Estimated by a model fitted to DFT

Si-I, Cl_i defect adjacent to one Ge atom in place of a host Si atom
functional: estimated HSE06
neutral binding energy: -0.05 eV

wurtzite ZnO (P63mc), nearest-neighbour pair of the Ga-on-Zn substitution and Cr at an interstitial site
functional: estimated HSE06
charge-conserving binding energy for Ga_Zn(+1) + Cr_i(+3) → Ga_Zn–Cr_i(+4): -1.52 eV

HfSiO4 (I41/amd), Ga at a Si site next to interstitial Be
functional: surrogate HSE06
binding energy (positive if they attract) (Ga_Si(-1) + Be_i(0) → Ga_Si–Be_i(-1)): 0.52 eV

monoclinic ZrO2 (P21/c), complex of the Mo_Zr substitutional defect and a single O vacancy at nearest-neighbour separation
functional: surrogate HSE06
charge-conserving binding energy for Mo_Zr(-1) + v_O(-1) → Mo_Zr–v_O(-2): 1.06 eV

wurtzite GaN, interstitial Co immediately neighbouring substitutional Sn on the Ga site
functional: surrogate HSE06
binding energy (positive if they attract) (Sn_Ga(+1) + Co_i(+2) → Sn_Ga–Co_i(+3)): -1.19 eV

2H-MoS2 (P63/mmc), single F atom replacing S paired with Te on the S sublattice at nearest-neighbour distance
functional: ML-estimated HSE06
energy released by the reaction F_S(0) + Te_S(0) → F_S–Te_S(0): 0.25 eV

4H-SiC, Bi substituting for C and Be occupying one Si site on neighbouring sites
functional: ML-HSE06
binding energy with the Fermi level at mid-gap: 2.62 eV

bulk 2H-WSe2, substitutional Ti on the W site immediately neighbouring the Zn_W substitutional defect
functional: ML-estimated HSE06
binding energy evaluated at mid-gap: -0.04 eV